Calculated results with some random noise added

Q: What does approximate HSE06 give for S in place of one O atom next to a Sn atom occupying a Si site in alpha-quartz SiO2 (P3221) (remark: the host may rearrange around S_O–Sn_Si(-1))?
A: The transition level below conduction band (0/-1) is 1.46 eV.

Task: estimate the approximate HSE06 result for a nearest-neighbor pair of a F_i interstitial and a B_Ge substitution in diamond-cubic Ge.
Answer: CBM-referenced depth of ε(0/-2) 0.39 eV

Q: What does approximate HSE06 give for the nearest-neighbour configuration of the S-on-O substitution and In on the Hf sublattice in monoclinic HfO2 (remark: a level of In_Hf–S_O may be missing)?
A: The charge transition level (+1/-1) below the conduction band minimum is 3.81 eV.

Task: estimate the approximate HSE06 result for C on Al's site next to F on O's site in sapphire (Al2O3) (remark: C_Al–F_O(-3) has rearranged away from the named sites; C_Al–F_O can rearrange into a lower defect).
Answer: depth of the 0/-3 level below the CBM 3.04 eV

Task: estimate the approximate HSE06 result for the Sn-on-Ga substitution with a vacant As site as its nearest neighbour in zinc-blende GaAs (remark: Sn_Ga–v_As can rearrange into a lower defect).
Answer: E_C − ε(+2/0) 0.89 eV

Q: What does approximate HSE06 give for Zn substituting for Ga next to the Zn-on-Ga substitution in β-Ga2O3?
A: The ε(-1/-2) measured down from the conduction band edge is 2.46 eV.

Task: estimate the approximate HSE06 result for the first-neighbour pair formed by Mg substituting for Si and C on the Si sublattice in beta-Si3N4.
Answer: CBM-referenced depth of ε(0/-1) 3.86 eV

Q: What does approximate HSE06 give for oxygen substituting for sulfur paired with rhenium on the tungsten site in bulk 2H-WS2 (remark: at or just beyond a band edge in HSE06)?
A: The distance of the 0/-1 level below the conduction band is -0.22 eV.